Estimated by a model fitted to DFT

beta-Si3N4 (P63/m), Te_N-Zr_Si complex by ML-HSE06 -> binding energy (positive if they attract) (between neutral defects) 1.84 eV